Calculated results with some random noise added

## silicon-I, Sn–N complex (Sn_Si–N_i)
approximate HSE06 results
binding energy of the complex (energy cost of separating the pair) for Fermi energy at the conduction band edge: 0.11 eV

## low quartz (silicon dioxide), Zr–vacancy complex (Zr_Si–V_O)
approximate HSE06 results
binding energy of the complex (energy cost of separating the pair) for neutral pair from neutral constituents: 0.5 eV

## wurtzite aluminum nitride, B–Si complex (B_Al–Si_Al)
approximate HSE06 results
binding energy of the complex (energy cost of separating the pair) for B_Al^× + Si_Al′ ⇌ (B_Al-Si_Al)′: 0.73 eV

## cubic yttria, F–Si complex (F_O–Si_Y)
approximate HSE06 results
binding energy of the complex (energy cost of separating the pair) for F_O^• + Si_Y^•• ⇌ (F_O-Si_Y)^•••: 0.13 eV

## monoclinic HfO2 [P21/c], W on Hf's site next to a vacancy of Hf
approximate HSE06 results
remark: W_Hf–v_Hf(-4) may not be converged; W_Hf–v_Hf can rearrange into a lower defect; some electrons of W_Hf(-3) may be the host's own; v_Hf(-4) may not be converged
binding energy of the complex (energy cost of separating the pair) for Fermi energy at the conduction band edge: -1 eV

## α-aluminum oxide, Zn–Zn complex (Zn_Al–Zn_Al)
approximate HSE06 results
binding energy of the complex (energy cost of separating the pair) for Zn_Al′ + Zn_Al^× ⇌ (Zn_Al-Zn_Al)′: 0.06 eV

## A-type lanthana, N–Sr complex (N_O–Sr_La)
approximate HSE06 results
remark: the host may rearrange around N_O–Sr_La(0)
binding energy of the complex (energy cost of separating the pair) for neutral pair from neutral constituents: 1.17 eV

## monoclinic zirconium dioxide, La–F complex (La_Zr–F_i)
approximate HSE06 results
remark: La_Zr–F_i(+1) can rearrange into a lower defect; the host may rearrange around La_Zr–F_i(+1); a lower state of La_Zr–F_i(+1) may be missing; F_i(+1) can rearrange into a lower defect; F_i can rearrange into a lower defect
binding energy of the complex (energy cost of separating the pair) for La_Zr^× + F_i^• ⇌ (La_Zr-F_i)^•: 2.54 eV